Output of a DFT surrogate (not simulated directly).

ML-HSE06+SOC predicts that Ga0.5625Al0.4375As/GaAs0.875Sb0.125, coherently strained to (001)-oriented In0.125Al0.875Sb (remark: this method failed a lab check) has an electron barrier from the first layer into the second of -0.36 eV. ML-hybrid DFT (HSE06) predicts that monoclinic LaCuSn4Bi2Se7S2 (Pm) has an electronic permittivity of 13.5. ML-DFT (r2SCAN) gives the (012) facet of orthorhombic Tm3Rh2Ge2 (Pbcm) a work function of 3.48 eV. ML-r²SCAN+rVV10 predicts that tetragonal UIr2Si2 (P4/nmm) has a shear modulus of 76 GPa. ML-DFT (r2SCAN) gives monoclinic bismuth tungstate (C2/m) an electronic permittivity by r2SCAN of 6.17. ML-r²SCAN+rVV10 gives amorphous Si56Mg26Ni18 oxide (remark: a learned potential made the glass) a formation energy of -2.82 eV/atom. ML-r²SCAN+rVV10 predicts that glassy Se78Ge15Sb7 (remark: a learned potential made the glass) has a Young's modulus of 13.8 GPa. ML-hybrid DFT (HSE06) predicts that the (110) facet of monoclinic MgCoTi2O6 (C2/c) (from the bulk band edges) has an ionization energy of 7.22 eV. ML-r²SCAN with hybrid band edges gives TiO1.71N0.19/GaSb (remark: a learned potential made the glass; this method failed a lab check) an electron barrier of 0.61 eV. ML-DFT (r2SCAN) predicts that rhombohedral Mo17O24 (R-3) (remark: without LO-TO splitting) has a highest zone-center phonon frequency of 687 cm-1. ML-r²SCAN+rVV10 predicts that an Ir(001) coating on monoclinic tungsten trioxide-type WO3(010) (remark: this method failed a lab check) has a work of separation of 0.82 J/m². ML-DFT (r2SCAN) predicts that the Al2O3/largely disordered CrHf interface (remark: a learned potential made the glass) has a unrelaxed work of separation of 4.17 J/m². ML-HSE06+SOC gives GaAs0.8125Sb0.1875/In0.0625Ga0.9375As, coherently strained to (001)-oriented GaAs (remark: this method failed a lab check) an electron barrier from the first layer into the second of -0.08 eV. ML-r²SCAN+rVV10 predicts that MoSi2N4 monolayer contacted by Cu(100) has a unrelaxed work of separation of 0.50 J/m². ML-DFT (r2SCAN) gives tetragonal Sr2CaHfNbN4 (P-42m) a predicted band gap of 0.00 eV. ML-DFT (r2SCAN) predicts that the (110) surface of MoO(P2O7) (P21/c) has an ionization energy of 8.67 eV. ML-DFT (r2SCAN) predicts that triclinic Sc4Sn3O12 (P-1) has a mean lattice thermal conductivity with one isotope of each element at 300 K by the Boltzmann equation in r2SCAN of 3.8 W/(m K). ML-DFT (r2SCAN) gives SnGe (Fm-3m) a shear modulus of 36.0 GPa. ML-r²SCAN+rVV10 predicts that glassy Nb47Sb22Ge16S15 (remark: a learned potential made the glass) has a formation energy of -0.34 eV/atom. ML-DFT (r2SCAN) gives cubic BaCd7Te8 (F-43m) an electronic permittivity of 7.13. ML-DFT (r2SCAN) gives monoclinic cadmium metavanadate (C2/m) an electronic permittivity of 5.19. ML-DFT (r2SCAN) gives orthorhombic Sc2Mo4Si5 (Ibam) a bulk modulus of 188 GPa. ML-DFT (r2SCAN) gives amorphous Al73Si14Sr13 oxide (remark: a learned potential made the glass) a formation energy of -3.15 eV/atom. ML-DFT (r2SCAN) gives monoclinic Ba16TiSn7O32 (C2/m) a predicted band gap of 3.53 eV. ML-DFT (r2SCAN) predicts that Ir3Be on amorphous ZrO2 (remark: a learned potential made the glass) has a unrelaxed work of separation of 2.69 J/m². ML-r²SCAN+rVV10 predicts that amorphous Nb81Ga14Ta5 oxide (remark: a learned potential made the glass) has a density of 4.36 g/cm³. ML-r²SCAN+U gives orthorhombic Sr2FeGe2O7 (P2_12_12) (300 K) an isotopically pure lattice thermal conductivity of 1.25 W/(m K). ML-HSE06+SOC predicts that In0.5Ga0.5P/GaP on GaAs0.5P0.5(001) (remark: this method failed a lab check) has an electron barrier from the first layer into the second of -0.10 eV. ML-DFT (r2SCAN) gives La3In3Ga3Si8Pt10 (P-6m2) a plasma frequency of 3.88 eV. ML-hybrid DFT (HSE06) gives rhombohedral ThAlI2Cl5 (R3m) a predicted band gap of 3.94 eV. ML-hybrid DFT (HSE06) predicts that the (01-12) facet of rhombohedral CuPbO3 (R-3) (from the bulk band edges) has an ionization energy of 6.89 eV. an ML model of the study of adsorption in HSE06+D4 (starting from r²SCAN+rVV10's structures) gives the (11-20) surface of CrRhSb (P-62m) an adsorption energy of S by HSE06+D4 of -1.93 eV.